Estimates for ideal, clean interfaces

compound, functional, remark, W_sep [J m⁻²]
molybdenum(110)/PtCoO2(11−20) (delafossite type) interface, estimated r²SCAN+rVV10, "this method has passed no lab check, and failed one on pairs that react", 3.88
I4/mmm VNi3(001) on P-3m1 CaMg2Bi2(0001), estimated r²SCAN+rVV10, this method failed a lab check: work of separation, 2
dicobalt silicide (100) [Pnma]/strontium cyanamide (11-20) [R-3m] interface, estimated r²SCAN+rVV10, this method failed a lab check: work of separation, 1.35
AlInP2(100) [P-4m2] [zincblende (110)]/Ge2ON2(110) [Cmc2_1] interface, estimated r²SCAN+rVV10, -, 1.64
diplatinum silicide (100) [I4/mmm]/NdCd(100) [Pm-3m] interface, estimated r²SCAN+rVV10, -, 3.64
tin(100) [I4_1/amd]/SrGa4(103) [I4/mmm] interface, estimated r²SCAN+rVV10, -, 1.11
vanadium nitride (100) [Fm-3m]/thallium indium diselenide (211) [I4/mcm] interface, estimated r²SCAN+rVV10, this method failed a lab check: work of separation, 0.71
YbPd(110) [Pm-3m]/platinum manganese (101) [P4/mmm] interface, estimated r²SCAN+rVV10, -, 2.59
magnesium metavanadate (10-1) [C2/m]/molybdenum ditelluride (0001) [P6_3/mmc] interface, estimated r²SCAN+rVV10, -, 0.36
P-6m2 WC(10-10) on Pa-3 RuSe2(100), estimated r²SCAN+rVV10, this method failed a lab check: work of separation, 1.66
ZrRh3(100) [Pm-3m]/platinum(110) [Fm-3m] interface, estimated r²SCAN+rVV10, -, 5.01
Bi2Al4O9(010) [Pbam]/yttrium scandate (100) [Pnma] interface, estimated r²SCAN+rVV10, -, 0.75
Pm-3m YPt3(110) on Im-3m W(110), estimated r²SCAN+rVV10, -, 5.13
praseodymium oxybromide (001) [P4/nmm]/CaIn2P2(0001) [P6_3/mmc] interface, estimated r²SCAN+rVV10, -, 0.46
Fm-3m ScSe(100) on Fm-3m Co2MnAl(110), estimated r²SCAN+rVV10, -, 2.07
indium monotelluride (100) [Fm-3m]/YRh2(100) [Fd-3m] interface, estimated r²SCAN+rVV10, -, 2.28